# Values estimated by a neural network for materials that may not exist (not simulated directly)

Formula	Space group	Case	Method	Remark	Result
amorphous Mg70S30 oxide	-	-	ML-r2SCAN meta-GGA	a learned potential made the glass	formation energy per atom (ΔE$_f$) -2.74 eV/atom
AsCl$_2$IZn$_3$	Pm	-	ML-HSE06 hybrid DFT	-	predicted energy band gap 2.31 eV
C28H26N4O4	P-1	(010) surface	ML-r2SCAN+rVV10	-	IP 5.14 eV
Co$_2$Li$_2$LuO$_5$	P2$_1$3	-	ML-r2SCAN+U	-	high-frequency dielectric constant ε$_∞$ 4.56
CaGa$_4$O$_{21}$Sr$_6$	P2$_1$2$_1$2$_1$	-	ML-r2SCAN meta-GGA	-	isotopically pure average lattice thermal conductivity at room temperature (r2SCAN, BTE) 1.41 W m-1 K-1
amorphous Ge26Se42Te32	-	-	ML-r2SCAN+rVV10	a learned potential made the glass	mass density 4.71 g/cm^3
Co$_2$GeHgS$_4$	Pmn2$_1$	-	ML-r2SCANh	-	predicted energy band gap 1.62 eV
OsB$_2$/6H-SiC(0001) Schottky junction	-	-	ML-r2SCAN with HSE06 band edges	this method failed a lab check	Schottky barrier height for electrons 1.38 eV
melt-quenched amorphous Si$_{0.72}$Te$_{0.17}$Al$_{0.11}$O$_{0.53}$N$_{0.94}$	-	-	ML-r2SCAN+rVV10	a learned potential made the glass	mass density 3.49 g/cm^3
Cd$_3$O$_8$V$_2$	Cmce	-	ML-r2SCANh	-	static dielectric constant 11.3
Se$_8$SnTi$_4$	P-3m1	(10-13) facet	ML-r2SCAN+rVV10	-	surface energy 0.40 J/m²
melt-quenched amorphous SiO$_2$-Y$_2$O$_3$ (molar ratio 95.3:4.7)	-	-	ML-r2SCAN meta-GGA	a learned potential made the glass	formation energy per atom (ΔE$_f$) -2.98 eV/atom
Ni$_{12}$P$_7$Tm$_2$	P-6	Ni–Tm exchange defect, charge: 0	ML-r2SCAN meta-GGA	-	formation energy of a close antisite pair 2.85 eV
As$_4$Be$_2$Ge	P312	Be–As exchange defect, charge: 0	ML-r2SCAN meta-GGA	-	formation energy of a close antisite pair 2.30 eV
amorphous Mg51As38Y11 oxide	-	-	an ML model of a learned potential	-	mass density 3.77 g/cm^3
H$_2$O$_6$Pb$_2$Se	C2/c	Tl substituting for Pb, in the growth limit that most favours this defect	ML-r2SCAN with HSE06 band edges	further charges may be stable	formation energy with the Fermi level at midgap 0.13 eV
bilayer SnBi2S4	-	-	ML-r2SCAN+rVV10	this method failed a lab check	work of separation 0.280 J/m²
Ca2LaGa4	Immm	-	ML-r2SCAN meta-GGA	-	unscreened plasma frequency 2.75 eV
B$_2$F$_8$H$_6$O$_2$	P-1	-	ML-HSE06 hybrid DFT	-	predicted energy band gap 10.11 eV
Cu5Ag3V	I4132	-	ML-r2SCAN meta-GGA	-	predicted energy band gap 0.00 eV
amorphous Ge35In6Se59	-	-	ML-r2SCAN+rVV10	a learned potential made the glass	formation energy per atom (E$_{form}$) -0.23 eV/atom
CrMo$_2$O$_8$Ti	P-3m1	-	ML-HSE06 hybrid DFT	-	high-frequency dielectric constant ε$_∞$ 4.90
amorphous La88Lu12 oxynitride with 50% N	-	-	ML-r2SCAN with HSE06's shift	a learned potential made the glass; this method failed a lab check	predicted Tauc gap 2.64 eV
Gd$_2$OS$_2$	Pnma	-	ML-r2SCAN and PBEsol	-	static dielectric constant 17.3